Estimated by a model fitted to DFT

## cubic Cs₂PtCl₆(100)/β-KBiS₂(112̄0) junction
ML-r²SCAN+rVV10 results
W<sub>sep</sub>: 0.3 J m-2

## Y<sub>2</sub>C(0001)/PrMg<sub>2</sub>(111) interface
ML-r²SCAN+rVV10 results
W<sub>sep</sub>: 1.77 J m-2

## P21/c ZrO2(110) on P-421m BaS3(100)
ML-r²SCAN+rVV10 results
W<sub>sep</sub>: 0.61 J m-2

## Mo(110)/TaSi<sub>2</sub>(0001) interface
ML-r²SCAN+rVV10 results
W<sub>sep</sub>: 4.92 J m-2